Surrogate-model predictions

According to surrogate HSE06, a single C interstitial and Sc at a site normally held by In side by side in cubic In2O3 has an energy gain upon Sc_In(0) + C_i(+2) → Sc_In–C_i(+2) of 0.45 eV.
According to surrogate HSE06, a C atom occupying a N site next to interstitial Co in wurtzite GaN [P63mc] has a complex binding energy for total charge +1 of 1.63 eV.
At the surrogate HSE06 level, the first-neighbour pair formed by interstitial Co and Sb occupying one Si site in 4H-SiC shows a charge-conserving binding energy for Sb_Si(+1) + Co_i(+1) → Sb_Si–Co_i(+2) of -0.55 eV.
According to ML-HSE06, a nearest-neighbor pair of Mg at a Si site and substitutional B on the Si sublattice in silicon has a pair binding energy at total charge -1 of 0.51 eV.
At the ML-predicted HSE06 level, N on O's site next to a vacancy of Hf in ferroelectric orthorhombic HfO2 shows an equilibrium binding energy at the conduction band's bottom of -0.75 eV.
According to ML-predicted HSE06, lutetium in place of one hafnium atom paired with a V_Zr vacancy in HfZrO4 [Pc] (an ordered alloy) has a binding energy for E_F pinned at the conduction band's bottom of -0.44 eV.
According to ML-HSE06, a vacancy left by a missing Al atom as a nearest neighbour of the Sn-on-Al substitution in α-Al2O3 [R-3c] has a pair binding energy (Sn_Al(+1) + v_Al(-2) → Sn_Al–v_Al(-1)) of 1.45 eV.
According to ML-HSE06, the 1NN complex of B substituting for Sn with a single Nb atom replacing Sn in rutile SnO2 [P42/mnm] has a binding energy (positive if they attract) (B_Sn(+1) + Nb_Sn(+1) → B_Sn–Nb_Sn(+2)) of 0.11 eV.